Estimates, from a fitted model

For each compound: ML-estimated high-frequency dielectric constant; ML-estimated forbidden gap [eV]; ML-estimated volume per atom [Å³]; ML-estimated formation enthalpy [eV per atom]; ML-estimated θ_D [kelvins]
NdCoTe2O9: 4.0 2.43 12.67 -1.80 395
CdMg2B4F18: 1.8 8.43 12.02 -3.17 332
TlSmS2: 7.0 2.03 26.7 -1.65 206
Co2Zr3N6: 9 1.02 11.44 -1.14 502
SnNCl: 4.6 2.51 19.07 -0.50 260
WCd2Cs2S6: 4.5 2.64 29.3 -1.00 159
Li2Se2 [P63/mmc, #194]: 5.6 1.43 19.63 -1.04 263
KGaS2: 4.1 3.65 24.9 -1.26 249
Y0.4Gd1.6O3: 3.8 5.52 15.53 -3.82 389
CeFe2.4Os1.6P12: 21 0.12 14.58 -0.65 594
CdBr: 4.7 2.69 29.2 -0.80 138
Ag2Ga2SeS3: 6.0 2.44 22.0 -0.60 236
PdSe3O8: 4.2 2.09 14.54 -0.74 242
Sn0.8Te0.9Pb0.1Se0.2 [Fm-3m, #225]: 35 0.15 31.3 -0.31 179
Sr2CaF2O2: 2.8 6.62 16.11 -3.62 422
SrMnCo2SiO7: 3.8 2.00 11.81 -2.31 441